Surrogate-model predictions

Task: estimate the ML-predicted HSE06 result for a complex of a B_Hf substitution and an extra, interstitial O atom in polar orthorhombic HfO2 (remark: shallow levels aren't counted).
Answer: energy of the -3/-5 transition above the valence band top 5.69 eV